Crystal; Symmetry; Method; Vibrational free energy (600 K) [meV/atom]
Mn1 Ni1 O7 Se2; C2; ML-r²SCAN+U; -59
Ca3Al5Ga3Ge2O19; C2; ML-r2SCAN meta-GGA; -22
In4 Sr1 Zn1; Im-3; ML-r2SCAN meta-GGA; -254
SrLi3Al3As4; P1; ML-r2SCAN meta-GGA; -119
Ag1 Ge2 Sb1 Se6; C2/c; ML-r²SCAN+rVV10; -210
Cr1 Mg2 N4 Sr1; Pmn2_1; ML-r2SCAN meta-GGA; -30
Ba1 Nb2 O11 P2; R-3c; ML-r2SCAN meta-GGA; -27
Sm1 Te2 Tl1; R-3m; ML-r²SCAN+rVV10; -271